Crystal	Symmetry	Case	Theory	Remark	Result
Au₃Ba₂Mg	No. 59	-	ML-r²SCAN	-	bulk modulus B 39.3 GPa
Ca₈S₇Te(111) surface	No. 225	-	ML-r2SCAN+rVV10	-	valence band maximum below the vacuum level 4.88 eV
BaHf0.25Ti0.75O3/KTaO3 on PrScO3(001)	-	-	an ML model of a dielectric-dependent hybrid + SOC	this method failed a lab check	VBO (BaHf₀.₂₅Ti₀.₇₅O₃ relative to KTaO₃) 0.09 eV
O₅Tm₂Zr	No. 63	O vacancy (V_O)	ML-HSE06	further charges may be stable; 4f levels left out	(0/−1) charge transition level above the VBM 5.50 eV
O₄V₃	No. 148	-	ML-r²SCAN	-	shear modulus 79 GPa
Co3Mo on amorphous HfO2 with 4.5 O/nm² between them	-	-	ML-r²SCAN	a learned potential made the glass	ideal work of separation with unrelaxed surfaces 2.77 J/m^2
amorphous Ta67B28Zr5 oxide	-	-	ML-r2SCAN+rVV10	a learned potential made the glass	formation energy -2.92 eV/atom
C12H22CoO6	P-1	-	ML-r²SCAN	-	bulk modulus B 15.5 GPa
amorphous V₀.₆P₀.₄O₂.₅ in contact with 4H-SiC	-	-	ML-r2SCAN with hybrid band edges	a learned potential made the glass; this method failed a lab check	conduction band offset (V₀.₆P₀.₄O₂.₅ minus 4H-SiC) 0.69 eV
double perovskite Bi₂MnNiO₆(111) surface	No. 14	from the bulk band edges	ML-HSE06	-	valence band maximum below the vacuum level 6.23 eV
AlGaS₄Sr	No. 63	-	ML-r²SCAN	-	shear modulus 20.2 GPa
MgRu₂Te₅	No. 31	-	ML-r2SCAN+rVV10	-	bulk modulus B 89 GPa
Pb₁₅S₃₂Sc	No. 79	-	ML-HSE06	-	estimated band gap 0.00 eV
CeMoO₄	No. 15	-	ML-r2SCAN+U	-	mean linear CTE at 300 K 9.1 ppm/K
Cu₆O₈SiZr	No. 62	-	ML-r²SCAN	-	shear modulus 33.6 GPa
BaHf0.5Ge0.5O3/PbTiO3 on Ba0.5Pb0.5Sn0.5Ti0.5O3(001)	-	-	an ML model of a dielectric-dependent hybrid + SOC	this method failed a lab check	VBO (BaHf₀.₅Ge₀.₅O₃ relative to PbTiO₃) -1.34 eV
CoNbV	No. 63	-	ML-r²SCAN	-	estimated band gap 0.00 eV
HfTaPd4	C2/m	-	ML-r²SCAN	-	shear modulus 63 GPa
amorphous SiO₂/HfO₂ with a mixed-oxide dipole layer (50% Lu, 50% Sr)	-	-	ML-r²SCAN	a learned potential made the glass; this method failed a lab check; the HfO2 is largely crystalline	shift in threshold voltage -0.751 V
Ti₃SiC₂ contact to BeTe(110)	-	-	ML-r²SCAN	-	specific interfacial energy -0.63 J/m^2
Fe–Co–B–P metallic glass (38 at.% Fe, 26 at.% Co, 14 at.% B and 22 at.% P)	-	-	ML-r²SCAN	a learned potential made the glass	mass density ρ_m 7.02 g/cc
Ag₂S₆TiV₂	No. 113	neutral Ti vacancy (Vac_Ti), titanium-rich environment	ML-r²SCAN	-	formation energy E_f 5.42 eV
GeSe₃Si	No. 12	-	ML-r2SCAN and r2SCAN+rVV10	-	optical permittivity ε_opt 7.54
Ba₃BrInO₄	No. 140	300 K	ML-r2SCAN+rVV10	-	k_L (no isotope scattering) 1.04 W m-1 K-1
amorphous Hf47Ba30C17Nb6 oxynitride with 22% N	-	-	ML-r2SCAN+rVV10	a learned potential made the glass	Young's modulus 76 GPa
Li₃PO₄(010) (lithiophosphate structure)–Pb(001) interface	-	-	ML-r2SCAN+rVV10 with HSE06 band edges	-	Schottky barrier Φ_n 4.47 eV
FeO₃Y	No. 73	O vacancy (V_O), Δμ at the growth limit of lowest defect ΔH_f	ML-r2SCAN with HSE06 band edges	further charges may be stable	defect formation energy at mid-gap 0.53 eV
EuGeO3Cl	C2/m	-	ML-HSE06	-	optical permittivity ε_opt 3.48
β-(AlₓGa₁₋ₓ)₂O₃ (x = 0.375)/β-Al₀.₂₅In₀.₅Ga₁.₂₅O₃ heterojunction, strained to β-Ga₂O₃ (−201)	-	-	an ML model of a dielectric-dependent hybrid + SOC	this method failed a lab check	VBO (β-Al₀.₇₅Ga₁.₂₅O₃ relative to β-Al₀.₂₅In₀.₅Ga₁.₂₅O₃) -0.47 eV
BiYO₃/Ba₀.₅Pb₀.₅Hf₀.₂₅Ge₀.₇₅O₃ heterojunction, strained to PrScO₃ (001)	-	-	an ML model of a dielectric-dependent hybrid + SOC	this method failed a lab check	CBO (Ba₀.₅Pb₀.₅Hf₀.₂₅Ge₀.₇₅O₃ relative to BiYO₃) -1.18 eV
Pd	Fm-3m	dilute In solute	ML-r²SCAN	-	solution energy E_sol (elemental solute reference) -2.00 eV
O₃Sb₂(01-13) surface	No. 164	from the bulk band edges	ML-HSE06	-	valence band maximum below the vacuum level 5.61 eV